# Estimates from a network trained on simulations for real and hypothetical materials

* WSn₂AgCu₄ in P31m, No. 157: ML-PBEsol + spin-orbit coupling resistivity ρ at 300 K 21.1 uOhm cm
* InNb₂₇N₂₉ in P6̄2m, No. 189: ML-GGA-PBEsol resistivity ρ at 300 K 60 uOhm cm
* Rh₃PrC in Pm3̄m, No. 221: ML-r²SCAN resistivity ρ at 300 K 23.7 uOhm cm
* Mg₃Y₂Ca₂Si₂ in R3̄m, No. 166: ML-GGA-PBEsol resistivity ρ at 300 K 47 uOhm cm
* Ir₃Ni₂Mg in P4mm, No. 99: ML-r²SCAN resistivity ρ at 300 K 17.6 uOhm cm
* Ga₂BTe in R3̄m, No. 166: ML-PBEsol + spin-orbit coupling resistivity ρ at 300 K 26.4 uOhm cm
* Zn₂AgMgBa in P2₁/c, No. 14: ML-r²SCAN resistivity ρ at 300 K 45.6 uOhm cm
* SrGe in Cmcm: ML-r²SCAN resistivity ρ at 300 K 42.5 uOhm cm
* Fe₃Nb₅ in Cmmm, No. 65: ML-GGA-PBEsol resistivity ρ at 300 K 36.5 uOhm cm
* Ba8Zn3P2Ru2Rh6 in F-43m: ML-PBEsol + spin-orbit coupling resistivity ρ at 300 K 133 uOhm cm
* Al₂Zn₂Ag₅Mn₆Ge₃ in P4/mmm, No. 123: ML-GGA-PBEsol resistivity ρ at 300 K 34.6 uOhm cm
* Pd₃AgNb₃Ti₄Hf in P3̄m1, No. 164: ML-GGA-PBEsol resistivity ρ at 300 K 50 uOhm cm
* Al₂NiCa in Cmcm, No. 63: ML-r²SCAN resistivity ρ at 300 K 14.6 uOhm cm
* Sn₂Zr₈Hf₂Sb₂P in Amm2, No. 38: ML-PBEsol + spin-orbit coupling resistivity ρ at 300 K 70 uOhm cm
* LaNiGa2 in Cmcm: ML-r²SCAN resistivity ρ at 300 K 47 uOhm cm
* Cr₄Mg₂Y₂Si₇ in F222, No. 22: ML-r²SCAN resistivity ρ at 300 K 115 uOhm cm
* PdRu₂Sc₃ in P4/mmm, No. 123: ML-r²SCAN resistivity ρ at 300 K 6.8 uOhm cm
* CuGa₃Sc₂ in Pc, No. 7: ML-r²SCAN resistivity ρ at 300 K 33.2 uOhm cm
* Au₆Pt₃Sn₂₆Hf₂ in Cmcm, No. 63: ML-GGA-PBEsol resistivity ρ at 300 K 58 uOhm cm
* TiCoPt in Pmmn: ML-r²SCAN resistivity ρ at 300 K 34.2 uOhm cm
* TiNi₂Si in Fmmm, No. 69: ML-r²SCAN resistivity ρ at 300 K 66 uOhm cm
* Ni2BeSn in Fm-3m: ML-r²SCAN resistivity ρ at 300 K 11.1 uOhm cm
* Th₂CSe in R3̄m, No. 166: ML-r²SCAN resistivity ρ at 300 K 30.2 uOhm cm
* Hf₇Cs₂O₆ in C2/m, No. 12: ML-r²SCAN resistivity ρ at 300 K 76 uOhm cm
* Zn₂PdSm in P4/nmm, No. 129: ML-r²SCAN resistivity ρ at 300 K 38.5 uOhm cm
* Ni₂La in Fd3̄m, No. 227: ML-r²SCAN resistivity ρ at 300 K 30.5 uOhm cm
* Pd₇V in I4/mmm, No. 139: ML-r²SCAN resistivity ρ at 300 K 23.1 uOhm cm
* Cr₂Ta₄C₅ in C2/m, No. 12: ML-r²SCAN resistivity ρ at 300 K 60 uOhm cm
* WRhFe₃ in Pm3̄m, No. 221: ML-GGA-PBEsol resistivity ρ at 300 K 27.8 uOhm cm
* Y₄Ge₂Te₃S₃ in R3̄m, No. 166: ML-r²SCAN resistivity ρ at 300 K 74 uOhm cm
* NiSmSi₂ in Cmcm, No. 63: ML-r²SCAN resistivity ρ at 300 K 18.6 uOhm cm
* Fe3Ge in Fm-3m: ML-GGA-PBEsol resistivity ρ at 300 K 18.5 uOhm cm